crystal & symmetry & system & functional & remark & result \\
\hline
ordered Hg$_{0.75}$Zn$_{0.25}$Te & P$\bar{4}$3m & V$_\text{Te}$ & ML-r2SCAN+rVV10 with HSE06 band edges & further charges may be stable & acceptor level (0/-) above E$_v$ 0.5 eV \\
cubic ZrC(100) on a trigonal CaMg$_2$Bi$_2$(0001) substrate & - & - & ML-r2SCAN+rVV10 & this method failed a lab check & W$_{sep}$ 1.0 J m⁻² \\
LaCrF$_6$ & Fm$\bar{3}$m & - & ML-r2SCAN+U and HSE06 & - & ion-clamped dielectric constant 2.0 \\
Ir(111) in contact with W-terminated W$_2$B(001) & - & - & ML-r2SCAN+rVV10 & this method failed a lab check & W$_{sep}$ 6.4 J m⁻² \\